A fitted model's guesses for real and hypothetical materials (not calculations).

Calculations on amorphous Se67Ga25As8 with ML-r²SCAN+rVV10 (remark: a learned potential made the glass) yield an E_form of -0.4 eV/atom.
Calculations on amorphous Al2O3-ZrO2-HfO2-SiO2 (24.6 mol% ZrO2, 18.5 mol% HfO2 and 3.1 mol% SiO2, balance Al2O3) with ML-r²SCAN+rVV10 (remark: a learned potential made the glass) yield an E_form of -3.4 eV/atom.
Calculations on amorphous Si0.67Ca0.27B0.06OxNy (N/(N+O) = 0.45) with ML-r²SCAN+rVV10 (remark: a learned potential made the glass) yield an E_form of -2.2 eV/atom.
With ML-DFT (r2SCAN), we obtain for amorphous Si60Hf40 (remark: a learned potential made the glass) an E_form of -0.4 eV/atom.
Calculations on amorphous Ti0.5Hf0.5OxNy (N/(N+O) = 0.39) with ML-r²SCAN+rVV10 (remark: a learned potential made the glass) yield an E_form of -2.8 eV/atom.
With ML-r²SCAN+rVV10, we obtain for amorphous Sb69Ge21S10 (remark: a learned potential made the glass) an E_form of 0.1 eV/atom.
Calculations on amorphous Hf90Al10 oxynitride with 42% N with ML-r²SCAN+rVV10 (remark: a learned potential made the glass) yield an E_form of -2.8 eV/atom.
With ML-r²SCAN+rVV10, we obtain for amorphous Ge40Ga22Se38 (remark: a learned potential made the glass) an E_form of -0.2 eV/atom.
Calculations on amorphous In0.69Ga0.21Zn0.1O1.45 with ML-r²SCAN+rVV10 (remark: a learned potential made the glass) yield an E_form of -1.8 eV/atom.
Calculations on amorphous Sn73Al18Zn9 oxide with ML-r²SCAN+rVV10 (remark: a learned potential made the glass) yield an E_form of -2.0 eV/atom.
Calculations on amorphous Ta2O5-Al2O3-Y2O3 (38 mol% Al2O3 and 17 mol% Y2O3, balance Ta2O5) with ML-r²SCAN+rVV10 (remark: a learned potential made the glass) yield an E_form of -3.2 eV/atom.
Calculations on amorphous K55La45 oxide with ML-r²SCAN+rVV10 (remark: a learned potential made the glass) yield an E_form of -2.7 eV/atom.